Surrogate-model predictions

Compound & Functional & Remark & Work of separation [J/m²] \\
\hline
hexagonal SrPd$_{5}$ (10$\bar{1}$0) deposited on tetragonal MnO$_{2}$ (101) & surrogate r2SCAN+rVV10 & this method failed a lab check: work of separation & 2.45 \\
cubic Ir (111) deposited on cubic Rb$_{2}$O (110) & surrogate r2SCAN+rVV10 & this method failed a lab check: work of separation & 1.03 \\
P-3m1 Er2O2Se(01-11) on I4/mmm Rb2HgO2(001) & surrogate r2SCAN+rVV10 & - & 0.26 \\
L12 VIr$_{3}$ (100) deposited on trigonal Co$_{2}$AlSi$_{2}$ (01$\bar{1}$1) & surrogate r2SCAN+rVV10 & - & 5.55 \\
spinel MgIn$_{2}$S$_{4}$ (100) deposited on PbFCl-type NdSF (001) & surrogate r2SCAN+rVV10 & - & 0.59 \\
C40 TaGe$_{2}$ (0001) deposited on trigonal Er$_{2}$O$_{2}$Se (0001) & surrogate r2SCAN+rVV10 & this method failed a lab check: work of separation & 1.41 \\
L12 HfIr$_{3}$ (110) deposited on zinc-blende BeTe (110) & surrogate r2SCAN+rVV10 & this method failed a lab check: work of separation & 2.7 \\
perovskite YScO$_{3}$ (001) deposited on cubic SrF$_{2}$ (110) & surrogate r2SCAN+rVV10 & - & 1.21 \\
bcc Ta (110) deposited on hexagonal Pd$_{2}$Si (10$\bar{1}$0) & surrogate r2SCAN+rVV10 & - & 4.29 \\
Cmmm CdUO4(010) on P42/mnm RuIn3(001) & surrogate r2SCAN+rVV10 & - & 0.92 \\
C15 MgCu$_{2}$ (100) deposited on tetragonal InBi (001) & surrogate r2SCAN+rVV10 & - & 1.69 \\
Rh(111) on Y2Si2O7(110) (thortveitite structure) & surrogate r2SCAN+rVV10 & this method failed a lab check: a work of adhesion's change between two substrates & 1.14 \\
F-43m CuI(111)B on P3121 AlPO4(0001) & surrogate r2SCAN+rVV10 & - & 0.3 \\
zinc-blende ZnTe (110) deposited on cubic MgAl$_{2}$O$_{4}$ (100) & surrogate r2SCAN+rVV10 & - & 0.92 \\
film of Pm-3n trimolybdenum silicide (100) on Fm-3m potassium hexachloroplatinate (111) & surrogate r2SCAN+rVV10 & this method failed a lab check: work of separation & 1.48 \\
tetragonal Ba$_{4}$As$_{2}$O (001) deposited on cubic GeTe (100) & surrogate r2SCAN+rVV10 & - & 0.86 \\
α-MoGe$_{2}$ (001) deposited on AlB2-type YbSi$_{2}$ (11$\bar{2}$1) & surrogate r2SCAN+rVV10 & - & 2.91 \\
Fm-3m Ag(110) on Fm-3m CaO(100) & surrogate r2SCAN+rVV10 & this method failed a lab check: work of separation & 0.72 \\
hexagonal LiPd (10$\bar{1}$0) deposited on bcc Cs (100) & surrogate r2SCAN+rVV10 & - & 1.22 \\
Pa-3 CuS2(110) on Pm-3n V3Si(110) & surrogate r2SCAN+rVV10 & - & 5.06 \\
rhombohedral Ti$_{8}$C$_{5}$ (01$\bar{1}$2) deposited on rhombohedral KLaS$_{2}$ (10$\bar{1}$4) & surrogate r2SCAN+rVV10 & this method failed a lab check: work of separation & 0.89 \\
hcp Tl (10$\bar{1}$1) deposited on cubic BeS (110) & surrogate r2SCAN+rVV10 & this method failed a lab check: work of separation & 0.38 \\
tetragonal AlGaAs$_{2}$ (112) [zincblende (110)] deposited on tetragonal Si$_{3}$Ge (110) [diamond structure (100)] & surrogate r2SCAN+rVV10 & - & 1.57 \\
hexagonal Re (10$\bar{1}$0) deposited on cubic AgBr (100) & surrogate r2SCAN+rVV10 & this method failed a lab check: work of separation & 1.61 \\